Machine-learning estimates, not calculations

Task: estimate the ML-predicted HSE06 result for the Ti_Mo substitutional defect immediately neighbouring Nb on the Mo sublattice in 2H-MoS2.
Answer: binding energy evaluated at mid-gap -0.6 eV

Q: What does surrogate HSE06 give for a Ga atom occupying a P site next to N at a P site in zinc-blende InP?
A: The defect-pair binding energy for Ga_P(+1) + N_P(0) → Ga_P–N_P(+1) is 0.4 eV.